Learned estimates of DFT results (not simulated directly):

ML-r²SCAN+rVV10 with HSE06 band edges run on Fm-3m ScSb(100) on Fm-3m RbCl(100) (remark: this method failed a lab check) finished: φBn = 1.9 eV
ML-DFT-r2SCAN run on Ba₄ReN₄ [P-1, no. 2], (-112) surface plane finished: specific surface energy = 0.5 J/m2